rhombohedral CaMg₂RhAu₄ (space group No. 166) by ML-DFT (r2SCAN) => Poisson ratio 0.35
Nb6GaGe (space group Pm-3) by ML-DFT (r2SCAN) => Poisson ratio 0.36
trigonal Zr₃ScGa₂ (space group No. 164) by ML-DFT (r2SCAN) => Poisson ratio 0.30
Ca4Ir2O9 (space group P-3m1) by ML-DFT (r2SCAN) => Poisson ratio 0.31
YIn (space group Pm-3m) by ML-DFT (r2SCAN) => Poisson ratio 0.33
tetragonal Ca₂Pd₄P₃ (space group No. 119) by ML-DFT (r2SCAN) => Poisson ratio 0.34
monoclinic Hf₃Mg₇Al₇Ag₁₄Te₃₂ (space group No. 12) by ML-DFT (r2SCAN) => Poisson ratio 0.36
trigonal BaMgZn₂Ge₂ (space group No. 164) by ML-DFT (r2SCAN) => Poisson ratio 0.26
orthorhombic NbZn (space group No. 65) by ML-DFT (r2SCAN) => Poisson ratio 0.34
cubic TbHg (space group No. 221) by ML-DFT (r2SCAN) => Poisson ratio 0.33
LaPdPt2Ge2 (space group P-3m1) by ML-DFT (r2SCAN) => Poisson ratio 0.37
HfCo2Ge2 (space group I4/mmm) by ML-DFT (r2SCAN) => Poisson ratio 0.30